Surrogate-model predictions

Calculations on a calcium bromide (100) (Pnnm)/barium ditelluride (100) (I4/mcm) stack with surrogate r2SCAN+rVV10 yield a work of separation of 0.55 J/m2.